# Surrogate-model predictions for possibly hypothetical materials (not simulated directly)

ML-r2SCAN, quasi-harmonic to first order run on strontium platinum silicide Sr3Pt2Si2 (Immm) finished: r2SCAN-calculated average linear thermal expansivity at room temperature = 13 ppm/K
ML-DFT-r2SCAN run on yttrium scandium selenide YScSe3 (Ibca) finished: average linear thermal expansion coefficient at room temperature = 11 ppm/K
ML-r2SCAN+rVV10 run on Ba2TeS4 (P21/m) finished: average linear thermal expansion coefficient at room temperature = 21 ppm/K
ML-DFT-r2SCAN run on UNiAl intermetallic (P-62m) finished: average linear thermal expansion coefficient at room temperature = 11 ppm/K
ML-DFT-r2SCAN run on bismuth orthoborate (BiBO3) (R-3c) finished: average linear thermal expansion coefficient at room temperature = 6 ppm/K
ML-r2SCAN, quasi-harmonic to first order run on Lu2Cr3Br9Cl6 (Cmm2) finished: r2SCAN-calculated average linear thermal expansivity at room temperature = 22 ppm/K
ML-DFT-r2SCAN run on Cu2Ge2B2As3P3 (P4/mmm) finished: average linear thermal expansion coefficient at room temperature = 8 ppm/K
ML-DFT-r2SCAN run on SbB3O6 (Cc) finished: average linear thermal expansion coefficient at room temperature = 10 ppm/K